# Properties predicted by machine learning for real and hypothetical materials (not first-principles results)

| crystal | symmetry | functional | remark | result |
|---|---|---|---|---|
| Ba2SrRhO6 | C2/m, no. 12 | ML-r2SCAN | - | ΘD from the first moment of the phonon DOS 524 K |
| AcFeMnO6 | Pmm2, no. 25 | ML-HSE06 | - | estimated band gap with SOC 1.81 eV |
| amorphous Hf20Ni29P33Ta18 | - | ML-r2SCAN | a learned potential made the glass | average bond distance 2.692 Å |
| Na6Ga3NiHg2F21 | P212121, no. 19 | ML-r2SCAN+U | - | estimated hydrostatic deformation potential of the gap (dE_g/dlnV) 0.14 eV |